# Machine-learning estimates (not calculations)

calcium rhodium silicide CaRhSi (Pnma, no. 62) by ML-DFT-r2SCAN → shear modulus 46.6 GPa
CeNi(BO$_{3}$)$_{2}$ (Pbcn, no. 60) by ML-r2SCAN+U → shear modulus 59 GPa